Machine-learning estimates, not calculations

Crystal  Symmetry  Case  Theory  Remark  Result
α-Al2O3  -  nearest-neighbor pair of a hydrogen interstitial and tin on the aluminum site  estimated HSE06  -  binding energy (positive if they attract) (Sn_Al(+1) + H_i(+1) → Sn_Al–H_i(+2)) -0.33 eV
4H-SiC  -  In_Si-V_C pair  ML-estimated HSE06  shallow levels aren't counted  position of the +1/0 level above the VBM 1.86 eV
ZrO2  -  Zr-site Cd with an adjacent Zr vacancy with charge -6, monoclinic  ML-predicted HSE06  -  kinetic barrier to long-range diffusion 2.21 eV
GaAs  F-43m  sulfur migration by the vacancy mechanism, zinc-blende, on As's site, paired with a vacancy of As, charge 0  ML-estimated HSE06  -  activation energy for migration 2.56 eV
HfSiO4  I41/amd  Sc interstitial with charge +1, zircon-type  ML-predicted r2SCAN  -  energy barrier for diffusion (excluding formation) 0.23 eV
HfO2  -  Mn atom at an interstitial site carrying total charge +2, polar orthorhombic  ML-estimated r2SCAN  -  migration barrier 2.7 eV
diamond cubic Si  -  first-neighbour pair formed by one N atom in an interstitial position and the Co_i defect  ML-estimated HSE06  -  binding energy (positive if they attract) (Co_i(+1) + N_i(0) → Co_i–N_i(+1)) 0.89 eV
anatase TiO2  -  complex of a Cl_O substitution and Mg in place of one Ti atom  estimated HSE06  -  binding energy of the pair in charge state +3 1.13 eV
wurtzite AlN  P63mc  arsenic replacing a nitrogen atom paired with a Ge_Al substitution  estimated HSE06  -  binding energy for As_N(0) + Ge_Al(-1) → As_N–Ge_Al(-1) 0.9 eV
beta-Ga2O3  C2/m  Ga interstitial beside C substituting for Ga  estimated HSE06  -  binding energy (positive if they attract) (between neutral defects) 3.3 eV
argutite (GeO2)  -  As_Ge-Sn_Ge complex  estimated HSE06  -  binding energy of the +1 complex 0.03 eV
wurtzite GaN  -  Cl on N's site next to O on N's site  ML-HSE06  -  Fermi-level-dependent binding energy at the conduction band's bottom 0.27 eV